Machine-learning estimates, not calculations

ML-r2SCAN+rVV10 predicts that P63/mcm Sc5Si3(10-10) on Fm-3m ScAs(100) has a work of separation of 1.9 J/m².
ML-r2SCAN+rVV10 gives R-3m CuGaO2(01-12) on Fm-3m BaSe(100) a work of separation of 0.6 J/m².
ML-r2SCAN+rVV10 predicts that NbGe$_{2}$(0001) on a ZrSi$_{2}$(010) substrate has a work of separation of 3.2 J/m².
ML-r2SCAN+rVV10 gives Fm-3m TaC(100) on R-3m BaGeF6(10-10) (remark: this method failed a lab check: work of separation) a work of separation of 0.7 J/m².
ML-r2SCAN+rVV10 gives LuIr$_{2}$(111) on an In(101) substrate a work of separation of 2.5 J/m².
ML-r2SCAN+rVV10 gives a Cu$_{3}$Au(111) coating on Ta-terminated Ta$_{2}$AlC(0001) (211 MAX structure) (remark: this method has passed no lab check, and failed one on pairs that react) a work of separation of 4.1 J/m².
ML-r2SCAN+rVV10 predicts that Ni$_{3}$N(11$\bar{2}$1) on a tetragonal MoO$_{2}$(100) substrate has a work of separation of 1.5 J/m².
ML-r2SCAN+rVV10 predicts that CdAs$_{2}$(110) on a Te$_{2}$SO$_{7}$(110) substrate has a work of separation of 0.7 J/m².
ML-r2SCAN+rVV10 predicts that Fm-3m PbS(110) on P21/c As2Se3(010) has a work of separation of 0.4 J/m².
ML-r2SCAN+rVV10 gives HgCdTe$_{2}$(100) [zincblende (110)] on a BaS$_{3}$(001) substrate a work of separation of 0.4 J/m².
ML-r2SCAN+rVV10 gives I41/amd ThCl4(100) on P63/mmc WSe2(0001) a work of separation of 0.2 J/m².
ML-r2SCAN+rVV10 gives ZrGe(110) on a MoB$_{2}$(10$\bar{1}$4) substrate a work of separation of 2.7 J/m².
ML-r2SCAN+rVV10 predicts that P42/n Zr3Si(100) on Pm-3m CuAu3(100) has a work of separation of 3.7 J/m².
ML-r2SCAN+rVV10 gives Ta(110) on a PtTe(0001) substrate a work of separation of 2.4 J/m².
ML-r2SCAN+rVV10 predicts that SiO$_{2}$(001) [P4$_{1}$2$_{1}$2] on a K$_{3}$AuO(110) substrate has a work of separation of 1.5 J/m².
ML-r2SCAN+rVV10 predicts that Y$_{2}$C(0001) on a SiC(110) [F$\bar{4}$3m] substrate (remark: this method failed a lab check: work of separation) has a work of separation of 3.4 J/m².